Surrogate-model predictions for known or invented materials (not first-principles results)

Formula & Symmetry & Case & Functional & Remark & Result \\
\hline
Bi₂O(PO₃)(PO₄) & C2/c & - & ML-HSE06+D3 & - & predicted Eg 4.8 eV \\
Li2In2SeS3 & C2 & neutral Li vacancy, Li-rich & ML-r2SCAN+rVV10 & - & E_form 3.9 eV \\
Sr₄AgTi₃O₁₂ & Pca2₁ & pair of Sr_Ag and Ag_Sr antisite defects, charge: 0 & ML-r2SCAN & - & energy cost of swapping two nearby atoms 2.1 eV \\
Al₂Zn₆In₂GaRu & P3̄m1 & - & ML-r2SCAN & - & modulus of elasticity in shear 36 GPa \\
Rh₅Pd₂ & R3̄m & - & ML-r2SCAN & - & predicted Eg 0.0 eV \\
amorphous SiO2/HfO2 with an oxide layer of 75% Nb and 25% Y & - & - & ML-r2SCAN & a learned potential made the glass; this method failed a lab check; the HfO2 is largely crystalline & change in threshold voltage -0.18 V \\
amorphous Al62As38 oxynitride with 40% N & - & - & ML-r2SCAN & a learned potential made the glass & predicted band gap (tail states included) 2.7 eV \\
Al₄SnS₇ & Pc & Bi replacing Sn (Bi_Sn) & ML-DD-RSH-CAM & further charges may be stable & (+1/0) thermodynamic transition level above the valence band edge 2.9 eV \\
Ce2Ni12P7 & P-6 & (12-31) surface & ML-RPBE & - & RPBE Ead(OH) -1.1 eV \\
LaYCo & C2/m & - & ML-r2SCAN+rVV10 & - & plasma frequency 2.5 eV \\
Y₃RuGe₂(102) surface & Pnma & - & ML-PBEsol & - & work function φ 3.2 eV \\
Ce3Al11Au2 & I4/mcm & - & ML-PBEsol & - & electron-phonon resistivity at 300 K 51 μΩ·cm \\
amorphous La56Si44 oxynitride with 24% N & - & - & ML-r2SCAN & a learned potential made the glass & form. energy -2.9 eV per atom \\
K4SrCa2CdBr12 & Fm-3m & - & ML-r2SCAN+rVV10 & - & hole effective mass 2.7 m_0 \\
AgCuZrTe₃(001) surface & C2/m & - & ML-r2SCAN & - & ionization potential 4.8 eV \\
Pb(111)/B-terminated aluminium diboride-type AlB₂(0001) interface & - & - & ML-r2SCAN+rVV10 & this method failed a lab check & work of separation 1.3 J/m² \\